Machine-learning estimates, not calculations

ML-estimated r2SCAN+rVV10 gives Pnma NiSi(011) on Pnma SrCaSn(100) (remark: this method failed a lab check: work of separation) a work of separation W_sep of 1.76 J/m2.
ML-estimated r2SCAN+rVV10 gives P63/mmc ZrNi3(10-11) on I4/mmm Pa(101) a work of separation W_sep of 5.35 J/m2.